Compound & Symmetry & System & Theory & Change in total magnetic moment [μ_B] \\
\hline
Nb$_2$SiB$_2$ & Pmmn & neutral silicon monovacancy (V$_{\mathrm{Si}}$), Si-rich growth conditions & ML-r²SCAN & 0.0 \\